Within ML-r²SCAN, Sr(OH)Br (space group R3) is found to have a bulk modulus of 27.6 GPa.

CaO<sub>6</sub>PtSr<sub>3</sub> (space group No. 167) was studied in ML-r²SCAN, where its bulk modulus equals 112 GPa.